Surrogate-model predictions

When the Te-on-O substitution directly beside N at a site normally held by O in theta-Al2O3 is calculated with surrogate HSE06, the binding energy, neutral complex from neutral partners is 0.64 eV.

We ran ML-HSE06 on a nearest-neighbor pair of an extra, interstitial hydrogen atom and selenium substituting for nitrogen in bulk hexagonal BN (remark: shallow levels aren't counted) and found that its location of ε(+2/0) above the valence band edge is 1.52 eV.